The following values are all machine-learning estimates of the named functional's results, rather than calculations or measurements. Some random noise has been added.

When a single Ag interstitial held at the vacancy-dopant cluster ZnV in diamond cubic silicon (remark: all defects neutral) is treated with surrogate HSE06, the interstitial trapping energy is 4.3 eV.
In this work, the binding energy (positive if they attract) (between neutral defects) for a tantalum–tungsten defect pair (Ta<sub>i</sub>–W<sub>Si</sub>) in Si at the surrogate HSE06 level is 2.4 eV.
As for silicon-I containing the Mn_i defect attached to the dopant-decorated vacancy C4V (remark: all defects neutral), the interstitial trapping energy with surrogate HSE06 comes out at 1.7 eV.
For the pair binding energy (neutral defects, positive if bound) for a defect pair of a lithium substitutional and a silicon substitutional in diamond-cubic Ge, the surrogate HSE06 value is about -0.01 eV.
For Si-I containing interstitial S attached to the BeV complex, surrogate HSE06 gives the capture energy (drop in energy on adding one neutral interstitial to the neutral cluster) as 5.96 eV.
For a zirconium–phosphorus defect pair (Zrᵢ–P_Ge) in diamond-cubic germanium (Fd3̄m, no. 227), surrogate HSE06 gives the complex binding energy (positive = bound) for neutral pair from neutral constituents as about 0.75 eV.
For interstitial Cl attached to a vacancy whose nearest neighbours include three Te in germanium (remark: all defects neutral), we find the surrogate HSE06 stepwise interstitial binding energy to be 2.3 eV.
What does surrogate HSE06 give for the interstitial trapping energy (energy before capture minus energy after, neutral charge states throughout) of interstitial Hf bound to a single P4V defect in diamond-cubic Ge (Fd-3m)? 3.2 eV.
The surrogate HSE06 result for the Eb (neutral pair from neutral constituents, positive if bound) of a defect pair of germanium-site beryllium and an interstitial hydrogen atom in zinc-blende SiGe (long-range-ordered alloy) is about 1.7 eV.
